formula & space group & case & functional & remark & result \\
\hline
SnAlAg₄ & P4/mmm, tetragonal & - & ML-r2SCAN & - & rigidity modulus 19.4 GPa \\
Ba3SrO4 & Cmmm & K on Ba's site, in the growth that favours it most & ML-r²SCAN with HSE06 band edges & further charges may be stable & energy of defect formation with the Fermi level at the gap centre -0.86 eV \\
Cu₂SiSe₃ & P1, triclinic & Hᵢ defect & an ML model of the study of a defect (r²SCAN, against HSE06's band edges) & further charges may be stable & ΔEf of the defect at midgap under optimal growth conditions for its formation 1.36 eV \\
La5In4Ga & P4/mmm & - & ML-r2SCAN & - & K0 50.7 GPa \\
a-Al₀.₈₂Sc₀.₁₈O₁.₅ & - & - & an ML model of a learned potential & - & density (d) 3.11 g/cm³ \\
a-Si₀.₅₆B₀.₃₂N₀.₁₂ (2.317 g/cm3) & - & - & ML-r²SCAN+rVV10 & a learned potential made the glass & E-modulus 138 GPa \\
Al₅ScC₆ (101̄) surface & C2/m, monoclinic & - & ML-r2SCAN & - & WF 3.96 eV \\
Be₂FeMn (110) surface & Fm3̄m, cubic & - & ML-RPBE & - & DFT (RPBE) adsorption energy for H* -0.58 eV \\
Ag₂Ru₂Sr (101) surface & I4/mmm, tetragonal & - & ML-r2SCAN & - & WF 3.00 eV \\
Ag₂Cu₃Mn₃Pu₆O₂₆ & Cmmm, orthorhombic & - & ML-r2SCAN & - & K0 155 GPa \\
BiNiS₄ & P2/c, monoclinic & - & ML-r²SCAN+U & without LO-TO splitting & maximum zone-center phonon frequency (no LO-TO splitting) 428 cm⁻¹ \\
Zn₃CdSe₄ & P4̄3m, cubic & V_Cd⁰ defect, Cd-rich growth conditions & ML-r2SCAN & - & formation energy E_f 3.50 eV \\
RuSrH₈ & I4₁/acd, tetragonal & - & ML-rev-vdW-DF2 & - & heat of formation -0.31 eV/atom \\
monoclinic Lu₂WO₆(001) contacted by C15 YPt₂(110) & - & - & ML-r²SCAN+rVV10 with HSE06 band edges & this method failed a lab check & Schottky barrier Φn 0.80 eV \\
AlCdSbS & R3m, rhombohedral & F_S defect & ML-DD-RSH-CAM & further charges may be stable & transition level ε(−1/0) measured from the VBM 1.05 eV \\
InP (indium monophosphide) & F4̄3m, cubic & (110) surface plane & ML-r²SCAN+rVV10 & - & VBM depth below vacuum 5.39 eV \\
Na₈Li₁₆Si₆Ag₂S₁₃ (010) surface & P1̄, triclinic & - & ML-r2SCAN & - & surface energy 0.42 J/m² \\
SnHgCs₂Te₄ & I4̄2m, tetragonal & - & ML-r²SCAN and r²SCAN+rVV10 & - & εs 10.4 \\
interface of AlSb₀.₆₈₇₅As₀.₃₁₂₅ with AlSb₀.₈₇₅As₀.₁₂₅, coherently strained to (001)-oriented In₀.₇₅Al₀.₂₅As & - & - & ML-HSE06 + spin-orbit coupling & this method failed a lab check & conduction band offset Ec(second layer) − Ec(first layer) 0.05 eV \\
MnSb4Te7 & P-3m1 & - & ML-HSE06+D3 & - & estimated bandgap energy 0.46 eV \\
a-HfO₂ with a Tl₃Hf metal gate & - & - & ML-r2SCAN & a learned potential made the glass & W_sep (unrelaxed) 1.19 J/m² \\
SnTiCs₂Te₄ & I4̄2m, tetragonal & V_Ti defect & ML-r²SCAN+rVV10 with HSE06 band edges & further charges may be stable & transition level ε(−1/0) measured from the VBM 0.66 eV \\
amorphous SiO₂/HfO₂ interface modified by an oxide layer of 75 at.% Ra and 25 at.% Eu on a cation basis & - & - & ML-r2SCAN & a learned potential made the glass; this method failed a lab check; the HfO2 is largely crystalline & Vth change -1.036 V \\
Ta₆Sr₄O₁₉ & I23, cubic & - & ML-r²SCAN, quasi-harmonic to first order & - & r²SCAN orientation-averaged coefficient of linear thermal expansion at 300 K 7.5 10⁻⁶/K \\